Estimated by a model fitted to DFT

formula	method	remark	work of separation W_sep [J m-2]
P6/mmm YSi2(10-10) on P42/mnm MoO2(100)	estimated r2SCAN+rVV10	-	1.71
cubic Rb2TeCl6(111)/rhombohedral Sb2Te2Se(0001) interface	estimated r2SCAN+rVV10	-	0.23
L12 ThRh3(110)/cubic Lu2Ti2O7(110) interface	estimated r2SCAN+rVV10	this method failed a lab check: work of separation	1.62
P-6m2 MoP(10-10) on P-3m1 Sb2Te(0001)	estimated r2SCAN+rVV10	-	0.73
Fe(110)/MgO(001) stack	estimated r2SCAN+rVV10	this method failed a lab check: a work of adhesion's change between two substrates	1.21
P42/nmc ZrO2(001) on P4/nmm LaOBr(001)	estimated r2SCAN+rVV10	-	0.29
P63/mmc Mg(0001) on P63/mmc NiSb(10-11)	estimated r2SCAN+rVV10	-	1.98
cubic Pd3Sn(111)/antiperovskite Ti3InN(111) interface	estimated r2SCAN+rVV10	-	3.87
Cmcm Pd3S(001) on Cmcm TiSi2(010)	estimated r2SCAN+rVV10	-	3.4
Fm-3m CaF2(110) on Fd-3m La2Zr2O7(110)	estimated r2SCAN+rVV10	-	1.06
fluorite-type PrH2(111)/trigonal MgCl2(0001) interface	estimated r2SCAN+rVV10	this method failed a lab check: work of separation	0.19
P6/mmm YB2(11-20) on Fm-3m NbN(100)	estimated r2SCAN+rVV10	-	2.39
Im-3m W(110) on Pa-3 RuTe2(100)	estimated r2SCAN+rVV10	this method failed a lab check: work of separation	2.45
La(001)/brookite-type TiO2(001) stack	estimated r2SCAN+rVV10	this method failed a lab check: a work of adhesion's change between two substrates	2.07
P63/mmc Ti2AlC(0001) on Pnma Cr3C2(001)	estimated r2SCAN+rVV10	-	4.82
anti-ThCr2Si2-type La2BiO2(103)/fcc Rh(111) interface	estimated r2SCAN+rVV10	-	2.25
F-43m AlSb(100) on I4/mcm Ba3TiS5(001)	estimated r2SCAN+rVV10	-	1.3
P63/mmc Be(10-11) on P4/mmm MnAl(001)	estimated r2SCAN+rVV10	-	3.7
Pm-3m ErMg(111) on Pnma Ir2Si(100)	estimated r2SCAN+rVV10	-	4.5
cubic SrHg(100)/hexagonal Co(10-11) interface	estimated r2SCAN+rVV10	-	2.3
tetragonal HfH2(112)/hexagonal VP(10-10) interface	estimated r2SCAN+rVV10	-	2.43
orthorhombic Cu2GeTe3(010)/cubic CdSe(100) interface	estimated r2SCAN+rVV10	this method failed a lab check: work of separation	0.38
tetragonal Ga2AsP(112) [zincblende (110)]/orthorhombic CaTiO3(100) interface	estimated r2SCAN+rVV10	-	1.27
cubic FeNi3(100)/tetragonal YSi2(001) interface	estimated r2SCAN+rVV10	-	4.14